Surrogate-model predictions

[estimated HSE06] InGaZnO4 (P2/m), extra Be atom between lattice sites directly beside the F_i defect, an ordered alloy (remark: shallow levels aren't counted): +2/+1 level, VBM-referenced = 0.1 eV
[ML-predicted r2SCAN] Si, +2 state of Pt_Si bound to a nearest-neighbour Si vacancy, diamond-cubic: diffusion barrier = 1.68 eV
[ML-predicted r2SCAN] zinc-blende GaP, Mo interstitial in the 0 charge state: diffusion barrier = 1.2 eV
[ML-predicted HSE06] zinc-blende InP (F-43m), Cl interstitial and substitutional Sn on the In site on neighbouring sites: energy released by the reaction Sn_In(+1) + Cl_i(-1) → Sn_In–Cl_i(0) = 0.48 eV